Formula; Space group; Case; Functional; Remark; Result
IrSn2 on 6H-SiC(0001); -; -; ML-r²SCAN with HSE06 band edges; this method failed a lab check; ΦBn 1.30 eV
Ra3Ge2B6O16; P-1; Ra-on-Ge antisite defect; ML-DD-RSH-CAM; further charges may be stable; acceptor level (0/-) above Ev 3.03 eV
amorphous Si41Ni39Ta20 oxide; -; -; ML-r²SCAN+rVV10; a learned potential made the glass; E_form -2.64 eV per atom
SiC; P3m1; P-on-Si substitution; ML-DFT-HSE06; further charges may be stable; donor level (+/0) above Ev 2.73 eV
YSF; Pnma; -; ML-DFT-r2SCAN; -; electron effective mass m* 1.06 m0
a-Ge0.49Sb0.08Te0.22S0.21; -; -; ML-DFT-r2SCAN; a learned potential made the glass; static relative permittivity 26.7
TlGeSe3; Pbca; -; an ML model of an optimally tuned hybrid with spin-orbit coupling; -; estimated band-gap energy 2.00 eV
Sr2MnZrTe5; Cmc21; -; ML-r²SCAN+rVV10; -; mh 1.12 m0
amorphous Mg1O0.86N0.1 on 4H-SiC; -; -; ML-r²SCAN with hybrid band edges; "a learned potential made the glass; this method failed a lab check"; conduction band offset (barrier for electrons) -0.79 eV
Nb3Pb/Ge(110) Schottky junction; -; -; ML-DFT-r2SCAN; -; interfacial energy 0.40 J/m2
SH2; P63/m; -; ML-DFT-HSE06; -; estimated band-gap energy 5.30 eV
Al0.5625Ga0.4375As0.9375Sb0.0625/In0.0625Al0.9375Sb on AlSb(001); -; -; ML-HSE06 with spin–orbit coupling; this method failed a lab check; Ec(In0.0625Al0.9375Sb) - Ec(Al0.5625Ga0.4375As0.9375Sb0.0625) 0.86 eV
Ba2Zr3O8; C2/m; -; ML-HSE06, on the structure from r²SCAN; -; ε∞ (HSE06) 3.52
Cr; P6/mmm; dilute-limit Cu incorporation; ML-DFT-r2SCAN; -; dissolution energy from the elemental solute 0.63 eV
V5Co6Si; Immm; (011) surface; ML-DFT-r2SCAN; -; surface formation energy 2.84 J/m2
interface of La0.5Bi0.5Al0.75Sc0.25O3 with LaScO3 on a (001) Ba0.5Sr0.5Sn0.25Ge0.75O3 substrate; -; -; an ML model of a dielectric-dependent hybrid with spin–orbit coupling; this method failed a lab check; Ec(LaScO3) - Ec(La0.5Bi0.5Al0.75Sc0.25O3) 1.63 eV
SrMg2S3; P-3m1; F-on-S substitution; ML-DFT-HSE06; further charges may be stable; donor level (+/0) above Ev 3.51 eV
Ta3Ru/a-ZrO2; -; -; ML-DFT-r2SCAN; "a learned potential made the glass; this method failed a lab check"; effective work function of the metal on the dielectric 3.96 eV
MgCdZn2Se4; I-4; Se vacancy; ML-DD-RSH-CAM; further charges may be stable; donor level (+/0) above Ev 1.81 eV
Na9RhGe6O18; R3; -; ML-r²SCAN+rVV10; -; bulk modulus 74 GPa
Rb2Na2NpUI12; C2; -; ML-r²SCAN+U; -; estimated band-gap energy 1.26 eV
amorphous silicon scandium titanium oxynitride (Sc/(Si+Sc+Ti) = 0.23, Ti/(Si+Sc+Ti) = 0.06, N/(N+O) = 0.37); -; -; ML-DFT-r2SCAN; a learned potential made the glass; estimated Eg (with band tails) 2.43 eV
Zr2BeB3; P-4m2; (112) face; ML-DFT-r2SCAN; -; WF 3.86 eV
Rh; P63/mmc; dilute Co solute; ML-DFT-r2SCAN; -; dissolution energy from the elemental solute 0.04 eV
Cs2PrBiS4; P2/m; -; ML-r²SCAN+rVV10; -; mh 0.96 m0
Zr2CBi; R-3m; -; ML-DFT-r2SCAN; -; estimated band-gap energy 0.00 eV
GaSb(110)/RbSmSe2(0001) heterojunction; -; -; ML-r²SCAN+rVV10 with HSE06 band edges; 4f levels left out; Ev(GaSb) - Ev(RbSmSe2) -0.43 eV
interface of InxGa1−xAs (x = 0.3125) with In0.4375Al0.375Ga0.1875P on a (110) In0.8125Al0.1875P substrate; -; -; ML-HSE06 with spin–orbit coupling; this method failed a lab check; Ec(In0.4375Al0.375Ga0.1875P) - Ec(In0.3125Ga0.6875As) 0.56 eV
NiTa2O6; Pnnm; -; ML-DFT-HSE06; -; electronic dielectric constant 4.78
MgCoRuP2; Cm; -; ML-DFT-r2SCAN; -; intraband plasma frequency 3.06 eV
TiV2; P-3m1; (10-12) face; ML-r²SCAN+rVV10; -; WF 4.13 eV
CuTh2(PO4)3; C2/c; -; ML-DFT-r2SCAN; without LO-TO splitting; highest optical phonon frequency at Γ 1161 1/cm